| Crystal | Theory | Remark | n-SBH [eV] |
|---|---|---|---|
| monolayer BiOCl on W(111) | ML-r2SCAN+rVV10 with HSE06 band edges | this method failed a lab check | -0.55 |
| Au(100)/1L-WSi2N4 | ML-r2SCAN+rVV10 with HSE06 band edges | this method failed a lab check | 1.48 |